ML estimates for possibly hypothetical materials.

Within ML-r2SCAN, the ScCu2Ga/Si(100) interface, with F segregation is found to have a specific interfacial energy of -0.47 J/m².

the NbNi3/InP(110) interface was studied in ML-r2SCAN, where its specific interfacial energy equals 0.59 J/m².

Within ML-r2SCAN, the ZrN/AlGaAs2(110) interface is found to have a specific interfacial energy of 1.54 J/m².

Within ML-r2SCAN, the RhGa/Ge(110) interface is found to have a specific interfacial energy of 0.75 J/m².

Within ML-r2SCAN, the Yb3Si5/SiGe(100) interface is found to have a specific interfacial energy of 0.80 J/m².

Within ML-r2SCAN, ReSi on 3C-SiC(110) is found to have a specific interfacial energy of 2.40 J/m².

the PtIn2/β-Ga2O3(-201) interface was studied in ML-r2SCAN, where its specific interfacial energy equals 1.32 J/m².

the YGa2/Si(110) interface was studied in ML-r2SCAN, where its specific interfacial energy equals 0.70 J/m².